Rough figures, taken from calculations and perturbed at random

approximate HSE06 predicts that the tellurium-sulfur pair (Te(P)–S(P)) in zincblende GaP (remark: the host may rearrange around S_P–Te_P(0)) has a binding energy (positive if they attract) (between neutral defects) of 0.49 eV. approximate HSE06 gives the fluorine-fluorine pair (F(i)–F(O)) in InGaZnO4 (P2/m, No. 10) (ordered arrangement of the alloy atoms) (remark: F_i(+1) can rearrange into a lower defect; F_i can rearrange into a lower defect) a binding energy (positive if they attract) (F_O(+1) + F_i(+1) → F_O–F_i(+2)) of 0.14 eV. approximate HSE06 predicts that the vacancy-vacancy pair (Va(O)–Va(O)) in quartz (SiO2) (P3221, No. 154) (remark: v_O–v_O(+2) may not be converged) has a binding energy (positive if they attract) (v_O(0) + v_O(+2) → v_O–v_O(+2)) of 1.07 eV. approximate HSE06 predicts that the fluorine-carbon pair (F(C)–C(Si)) in 4H-SiC (P63mc, No. 186) has a binding energy (positive if they attract) (C_Si(0) + F_C(+2) → C_Si–F_C(+2)) of 2.11 eV. approximate r²SCAN gives vacancy-assisted diffusion of substitutional manganese on silver sites in fcc Ag a migration barrier (in all three dimensions) of 0.83 eV. approximate HSE06 gives the oxygen-magnesium pair (O(C)–Mg(C)) in cubic diamond (C) a transition level above valence band (+1/0) of 2.05 eV. approximate HSE06 predicts that the vacancy-vacancy pair (Va(O)–Va(Hf)) in ordered Hf0.5Zr0.5O2 (Pc, No. 7) (ordered arrangement of the alloy atoms) (remark: v_Hf can rearrange into a lower defect) has a binding energy (positive if they attract) (v_Hf(-4) + v_O(+1) → v_Hf–v_O(-3)) of 1.61 eV. approximate HSE06 gives the oxygen-carbon pair (O(i)–C(i)) in Si-I a binding energy (positive if they attract) (between neutral defects) of 1.8 eV. approximate HSE06 gives fluorine diffusing interstitially in ordered zincblende Si0.5Ge0.5 (1+ charge state) (remark: At the lowest form or the saddle a carrier is only weakly bound, and spreads over much of the supercell) a migration barrier (in all three dimensions) of 1.72 eV. approximate HSE06 predicts that the vacancy-gallium pair (Va(O)–Ga(Sn)) in rutile SnO2 has a transition level above valence band (+2/+1) of -0.24 eV. approximate HSE06 predicts that the gallium-gallium pair (Ga(Zr)–Ga(Zr)) in monoclinic ZrO2 has a binding energy (positive if they attract) (between neutral defects) of 1.6 eV. approximate HSE06 gives the oxygen-titanium pair (O(i)–Ti(In)) in cubic In2O3 a transition level below conduction band (+2/+1) of 2.15 eV. approximate HSE06 gives the antimony-nitrogen pair (Sb(Ge)–N(Ge)) in Ge-I a binding energy (positive if they attract) (Fermi level at mid-gap) of 1.07 eV. approximate HSE06 predicts that N on O's site next to Sr on Hf's site in monoclinic HfO2 (P21/c) has a transition level above valence band (+3/+2) of 0.73 eV. approximate HSE06 gives the nitrogen-germanium pair (N(O)–Ge(La)) in A-type La2O3 (remark: Ge_La–N_O(+8) may not be converged; Ge_La–N_O(+6) may not be converged) a transition level below conduction band (+8/+6) of 5.33 eV. approximate r²SCAN predicts that tantalum diffusing interstitially in θ-Al2O3 (5+ charge state) (remark: r2SCAN's barrier changed by +0.77 eV from the smaller supercell to the larger, so it may not be converged in the cell's size; In r2SCAN a form with the displaced host atom further from the guest, or the host further rearranged, lies up to 0.3 eV below the lowest compact form; The r2SCAN search in 240 sites also met a path whose top is at only about 2.1 eV) has a migration barrier (along [0 1 0]) of 2.5 eV. approximate HSE06 gives a vacant selenium site (Va(Se)) in 2H-WSe2 a transition level above valence band (0/-1) of 1.4 eV. approximate HSE06 predicts that the scandium-magnesium pair (Sc(Al)–Mg(Al)) in wurtzite AlN has a transition level above valence band (0/-1) of 0.69 eV. approximate HSE06 predicts that the carbon-beryllium pair (C(P)–Be(In)) in zincblende InP has a binding energy (positive if they attract) (between neutral defects) of -0.08 eV. approximate HSE06 predicts that the silicon-nitrogen pair (Si(Hf)–N(O)) in hafnon (HfSiO4) has a binding energy (positive if they attract) (N_O(-1) + Si_Hf(-1) → N_O–Si_Hf(-2)) of 0.34 eV. approximate HSE06 gives vacancy-assisted diffusion of substitutional aluminum on gallium sites in zincblende GaSb (3- charge state) a migration barrier (in all three dimensions) of 1.91 eV. approximate HSE06 predicts that the sulfur-lithium pair (S(N)–Li(Ga)) in wurtzite GaN (P63mc, No. 186) has a binding energy (positive if they attract) (Li_Ga(-1) + S_N(+1) → Li_Ga–S_N(0)) of 1.83 eV. approximate HSE06 gives sodium diffusing interstitially in zincblende CdTe (1+ charge state) a migration barrier (in all three dimensions) of 0.78 eV. approximate HSE06 predicts that the oxygen-zirconium pair (O(i)–Zr(Y)) in bixbyite Y2O3 has a binding energy (positive if they attract) (between neutral defects) of 3.18 eV.